Within ML-r2SCAN, trigonal PbPtAsO6 in P-31c (remark: without LO-TO splitting) is found to have a highest optical phonon frequency at Γ of 663 cm-1.
In migration by the vacancy mechanism in Al2InGaP4 in P-1 (charge: 3, path: the easiest) was studied in ML-HSE06 on a learned potential's paths, where its migration energy ΔEm equals 1.65 eV.
The dilute limit of Hf doping in Al was studied in ML-r2SCAN, where its ΔH_sol (elemental solute reference) equals -1.09 eV.
Within ML-r2SCAN+rVV10, K2NaVSe4 in Fddd is found to have an estimated band-gap energy of 1.37 eV.
Within ML-r2SCAN, Hf5Ti10MnSi16 in P4/mmm is found to have a ΔEf of -0.75 eV atom⁻¹.
Within ML-HSE06, SrAlGeF in Fdd2 is found to have a high-frequency dielectric constant ε∞ of 9.3.
Within ML-RPBE, the (0001) surface of K3Ba4Ga3Ir2Pt3 in R3m is found to have an adsorption energy of COOH calculated with the RPBE functional of -0.86 eV.
Within ML-r2SCAN, BeIn on amorphous Al2O3 (remark: a learned potential made the glass) is found to have an unrelaxed work of separation of 1.37 J m⁻².
Within ML-r2SCAN+rVV10, amorphous Si44Li28Mo28 oxide (remark: a learned potential made the glass) is found to have a ΔE_form of -2.65 eV atom⁻¹.
Within ML-r2SCAN, orthorhombic MgSc in Pmmn is found to have an estimated band-gap energy of 0.00 eV.
Within ML-r2SCAN+rVV10, Li4SiS3 in P-6 is found to have a shear modulus G of 24.5 GPa.
Within ML-HSE06, monoclinic YCrSiO5 in C2/c is found to have an estimated band-gap energy of 4.47 eV.
Within ML-r2SCAN+rVV10, tetragonal Ga2GeTe4 in I-4 is found to have an electron effective mass of 0.38 m_0.
Within ML-r2SCAN, Sr3Pt2In9 in Immm is found to have an ωp of 3.59 eV.
Within ML-r2SCAN+U, CuNiGaF6 in P-31c is found to have an estimated band-gap energy of 0.81 eV.
orthorhombic Sc3MnNi2F16 in Imma was studied in ML-r2SCAN+U, where its estimated band-gap energy equals 1.46 eV.